Surrogate-model predictions

- tetragonal O2 Sn1 (P42/mnm), Br hopping between interstitial positions, rutile, singly positive: ML-predicted HSE06 hybrid DFT migration barrier 0.55 eV
- cubic C (Fd-3m), Mo hopping between interstitial positions, diamond-cubic, doubly positive: ML-HSE06 hybrid DFT migration barrier 3.1 eV
- tetragonal Ge1 O2 (P42/mnm), vacancy-mediated Te diffusion on the O sublattice, rutile, net charge 0: ML-predicted r2SCAN meta-GGA migration barrier 3.77 eV
- ZnTe (F-43m), Br migration by the interstitial mechanism, zinc-blende, charge +1: ML-predicted r2SCAN meta-GGA migration barrier 0.59 eV
- cubic Si (Fd-3m), C hopping between interstitial positions, diamond-cubic, doubly positive: ML-HSE06 hybrid DFT migration barrier 0.86 eV
- cubic ordered Si0.5Ge0.5 (F-43m), C hopping between interstitial positions, ordered zinc-blende, doubly negative: surrogate HSE06 hybrid DFT migration barrier 0.91 eV
- hexagonal Be1 O1 (P63mc), Hf hopping between interstitial positions, wurtzite, doubly positive: surrogate HSE06 hybrid DFT migration barrier 1.69 eV
- orthorhombic N2 O1 Si2 (Cmc21), Fe hopping between interstitial positions, orthorhombic, triply positive: estimated HSE06 hybrid DFT migration barrier 0.71 eV
- cubic Se1 Zn1 (F-43m), vacancy-mediated Ti diffusion on the Zn sublattice, zinc-blende, net charge 0: surrogate r2SCAN meta-GGA migration barrier 1.56 eV
- hexagonal B1 N1 (P63/mmc), Nb hopping between interstitial positions, hexagonal, singly positive: ML-estimated HSE06 hybrid DFT migration barrier 0.36 eV
- cubic C1 Si1 (F-43m), vacancy-mediated Mg diffusion on the C sublattice, 3C, doubly negative: ML-estimated HSE06 hybrid DFT migration barrier 4.83 eV
- tetragonal O2 Ti1 (P42/mnm), As hopping between interstitial positions, rutile, singly positive: ML-estimated r2SCAN meta-GGA migration barrier 0.74 eV
- cubic Ga1 Sb1 (F-43m), vacancy-mediated Y diffusion on the Ga sublattice, zinc-blende, triply positive: ML-predicted r2SCAN meta-GGA migration barrier 1.94 eV
- tetragonal O2 Zr1 (P42/nmc), Al hopping between interstitial positions, tetragonal, singly positive: ML-predicted r2SCAN meta-GGA migration barrier 1.85 eV
- cubic Al1 As1 (F-43m), vacancy-mediated N diffusion on the As sublattice, zinc-blende, net charge 0: ML-r2SCAN meta-GGA migration barrier 2.51 eV
- cubic O3 Y2 (Ia-3), Pd hopping between interstitial positions, bixbyite, triply positive: ML-predicted r2SCAN meta-GGA migration barrier 1.63 eV
- monoclinic Hf1 O2 (P21/c), P hopping between interstitial positions, monoclinic, singly positive: ML-estimated r2SCAN meta-GGA migration barrier 2.31 eV
- cubic Ca1 F2 (Fm-3m), Sn hopping between interstitial positions, fluorite-type, net charge +4: ML-predicted r2SCAN meta-GGA migration barrier 2.69 eV
- cubic Al5 O12 Y3 (Ia-3d), Ta hopping between interstitial positions, garnet, net charge +5: ML-r2SCAN meta-GGA migration barrier 1.86 eV
- tetragonal O4 Si1 Zr1 (I41/amd), N hopping between interstitial positions, zircon-type, singly negative: ML-predicted r2SCAN meta-GGA migration barrier 1.34 eV
- tetragonal O1 Sn1 (P4/nmm), C hopping between interstitial positions, tetragonal, doubly positive: ML-predicted r2SCAN meta-GGA migration barrier 1 eV
- cubic C1 Ti1 (Fm-3m), vacancy-mediated W diffusion on the C sublattice, rock-salt: ML-estimated r2SCAN meta-GGA migration barrier 4.64 eV
- monoclinic Ga1 In1 O4 Zn1 (P2/m), Co hopping between interstitial positions, ordered crystalline, net charge 0: surrogate HSE06 hybrid DFT migration barrier 0.45 eV
- In2O3 (Ia-3), Al migration by the interstitial mechanism, bixbyite, charge +1: ML-HSE06 hybrid DFT migration barrier 1.29 eV
- rhombohedral F1 O1 Y1 (R-3m), Ti hopping between interstitial positions, rhombohedral, doubly positive: ML-estimated r2SCAN meta-GGA migration barrier 1.82 eV
- InP (F-43m), Pd migration by the interstitial mechanism, zinc-blende, charge +2: ML-r2SCAN meta-GGA migration barrier 0.81 eV
- cubic As1 B1 (F-43m), vacancy-mediated Mn diffusion on the B sublattice, zinc-blende, doubly negative: ML-predicted r2SCAN meta-GGA migration barrier 3.38 eV
- cubic Cd1 Te1 (F-43m), In hopping between interstitial positions, zinc-blende, singly positive: ML-estimated r2SCAN meta-GGA migration barrier 0.9 eV
- tetragonal Hf1 O4 Si1 (I41/amd), Lu hopping between interstitial positions, zircon-type, triply positive: ML-predicted HSE06 hybrid DFT migration barrier 1.34 eV
- hexagonal S2 W1 (P63/mmc), Ca hopping between interstitial positions, bulk 2H, doubly positive: surrogate r2SCAN meta-GGA migration barrier 1.35 eV
- trigonal La2 O3 (P-3m1), vacancy-mediated Cd diffusion on the La sublattice, hexagonal, triply negative: estimated HSE06 hybrid DFT migration barrier 1.64 eV
- cubic Mg1 O1 (Fm-3m), Mn hopping between interstitial positions, rock-salt, net charge 0: ML-predicted r2SCAN meta-GGA migration barrier 0.24 eV